We used a machine-learned model to estimate what the named method would give for every value below; these are not calculations or measurements. Some random noise has been added.

Surrogate DFT-r2SCAN | the Mo2B/Si(001) heterointerface hosting the Na interstitial (remark: an idealized interface) | dopant segregation energy (best interface site relative to the semiconductor interior, negative if the interface is preferred) | -1.5 eV
In the case of interstitial Pt in the interfacial region of Pd/Si(111) (remark: an idealized interface), the dopant segregation energy (best interface site relative to the semiconductor interior, negative if the interface is preferred) from surrogate DFT-r2SCAN is -2.0 eV.
Method: surrogate DFT-r2SCAN; property: segregation energy (final minus initial energy as the dopant leaves the semiconductor interior for the best interface site); structure: substitutional S at an interface site in the V/Si(110) stack (remark: an idealized interface); value: -2.8 eV.
Going by surrogate DFT-r2SCAN, the segregation energy (best interface site versus semiconductor bulk, negative values favour pile-up) for a single Al atom replacing Si sitting between the HfMo2 film and the Si(001) surface (remark: an idealized interface) should be -1.40 eV.
With the surrogate DFT-r2SCAN functional, the best-site segregation energy for an interface between Ca and SiGe(110) containing Se on the Si sublattice (remark: an idealized interface) works out to -2.8 eV.
